Surrogate-model predictions

According to ML-predicted HSE06, the nearest-neighbour configuration of the Fe_Al substitutional defect and La on the Al sublattice in wurtzite AlN (P63mc) has a Fermi-level-dependent binding energy at the valence band's top of 0.05 eV.

At the estimated HSE06 level, the H interstitial paired with interstitial F at nearest-neighbour distance in wurtzite ZnO (P63mc) shows a fixed-charge binding energy (q = 0) of 1.09 eV.

At the estimated HSE06 level, Se substituting for C beside Mg in place of one Si atom in 4H-SiC (P63mc) shows a binding energy, neutral complex from neutral partners of 5.89 eV.

At the surrogate HSE06 level, a vacancy of C next to interstitial Cl in C (Fd-3m) (remark: shallow levels aren't counted) shows a position of the 0/-1 level above the VBM of 2.89 eV.

At the ML-predicted HSE06 level, Fe on Cu's site next to Mg on Cu's site in cuprite Cu2O (remark: shallow levels aren't counted) shows a +1/0 ionization level above the VBM of 1.38 eV.

According to surrogate HSE06, one H atom in an interstitial position and substitutional S on the O site side by side in α-quartz GeO2 has an equilibrium binding energy at the host's own trapped hole's level of -1.04 eV.

At the surrogate HSE06 level, Sb in interstitial configuration with charge -1 in ZnS (zinc-blende) shows a long-range migration barrier of 0.79 eV.

At the ML-r2SCAN level, the interstitial I atom [-1] in HfO2 (Pca21) (polar orthorhombic) shows a rate-limiting migration barrier of 1.13 eV.

At the ML-predicted HSE06 level, substitutional Te on the O sublattice paired with a C_i interstitial in β-Ga2O3 (remark: shallow levels aren't counted) shows a +4/+2 level, VBM-referenced of 1.13 eV.

At the estimated HSE06 level, a missing Ga atom beside P substituting for Zn in InGaZnO4 (P2/m) (an ordered alloy) shows a binding energy for all-neutral constituents of 6.04 eV.

According to surrogate HSE06, C occupying one Sn site next to substitutional Sb on the Sn site in tetragonal rutile SnO2 (remark: shallow levels aren't counted) has a charge transition level (+2/+1) below the conduction band minimum of 2.55 eV.

At the ML-predicted HSE06 level, an extra O atom between lattice sites as a nearest neighbour of a single K interstitial in monoclinic ZrO2 shows a binding energy, neutral complex from neutral partners of 2.79 eV.

At the ML-estimated HSE06 level, the nearest-neighbour pair of Se occupying one O site and the Ga-on-Si substitution in quartz (SiO2) (P3221) shows a reaction energy gain for Ga_Si(+1) + Se_O(+2) → Ga_Si–Se_O(+3) of 4.37 eV.

At the estimated HSE06 level, the F_i-K_i pair in wurtzite GaN (remark: shallow levels aren't counted) shows a transition level below conduction band (+2/+1) of 2.93 eV.

According to surrogate r2SCAN, Cu substituting Ca and migrating via a Ca vacancy with charge -2 in CaF2 (fluorite-type) has a migration barrier of 1.78 eV.

At the ML-HSE06 level, the Cu-on-Al substitution immediately neighbouring the Ga-on-Al substitution in θ-Al2O3 shows a fixed-charge binding energy (q = -1) of 0 eV.

According to surrogate HSE06, a S atom occupying a Sb site beside In substituting for Ga in zinc-blende GaSb has a binding energy (positive if they attract) (between neutral defects) of 0.27 eV.

At the ML-estimated HSE06 level, As in place of one Mg atom paired with a La atom occupying a Mg site in periclase (MgO) shows a charge-conserving binding energy for As_Mg(+1) + La_Mg(+1) → As_Mg–La_Mg(+2) of -0.09 eV.

According to ML-predicted HSE06, the Be-on-B substitution directly beside the Cl_i defect in h-BN (P63/mmc) (remark: shallow levels aren't counted) has a (0/-2) level measured from the valence band maximum of 4.55 eV.

At the ML-estimated r2SCAN level, C_N + V_N complex, q = 0 in orthorhombic Si2N2O shows a migration energy of 4.58 eV.

According to surrogate HSE06, La on the W sublattice directly beside Ga on the S sublattice in bulk 2H-WS2 (remark: shallow levels aren't counted) has a +2/+1 level, VBM-referenced of 0.16 eV.

At the ML-HSE06 level, Ta on the Si sublattice adjacent to one In atom in place of a host Si atom in beta-Si3N4 (remark: shallow levels aren't counted) shows a transition level above valence band (+1/0) of 0.04 eV.

According to estimated r2SCAN, Cd substituting Co and migrating via a Co vacancy in Co (hcp) has a kinetic barrier to long-range diffusion of 0.96 eV.

At the estimated HSE06 level, a nearest-neighbor pair of substitutional Te on the P sublattice and a Na atom occupying an In site in zinc-blende InP shows an energy lowering upon pairing, Na_In(-1) + Te_P(+1) → Na_In–Te_P(0) of 0.74 eV.